Note: every value here is a machine-learned estimate of the named method's result; none was calculated or measured. Some random noise has been added.

The table lists the estimated HSE06 defect-defect binding energy for the nearest-neighbour pair of the Al_i defect and a single Se atom replacing O in quartz-type GeO2 (remark: all defects neutral) as -0.74 eV.
Property: work of separation; system: a layer of Zn(0001) on a substrate of B-ended W2B(001) (CuAl2 structure) with F at 10.8 atoms per nm² sandwiched between them (remark: this method has passed no lab check, and failed one on pairs that react); estimated r2SCAN+rVV10 value: 0.8 J/m².
Estimated r2SCAN+rVV10 | Ni(001) on TiN(001) (rock salt structure) with 7.5 O atoms per square nanometre between them (remark: this method has passed no lab check, and failed one on pairs that react) | relaxed separation work (lower of the values for leaving the impurity on the film or on the substrate) | 2.47 J/m²
In the estimated r2SCAN description of a single Nb interstitial at the plane of contact between ScPt3 and Si(001) (remark: an idealized interface), the interface segregation energy is -2.43 eV.
For the binding energy (neutral pair relative to its separate neutral parts, positive if bound) for the defect formed when a vacancy left by a missing Se atom captures Mn at an interstitial site in bulk 2H-WSe2, the estimated HSE06 value is 2.3 eV.
The table lists the estimated r2SCAN minimum segregation energy (interface minus semiconductor interior, at the most favourable site) for an extra Ta atom between lattice sites at the SiGe(110) face beneath a layer of VGe2 (remark: an idealized interface) as about -2.2 eV.
Evaluating the energy of segregation (dopant at the optimal interface site minus dopant in the semiconductor) for a single Sb atom replacing Si at the SiGe(110) face beneath a layer of RhGe (remark: an idealized interface) with estimated r2SCAN gives -1.2 eV.
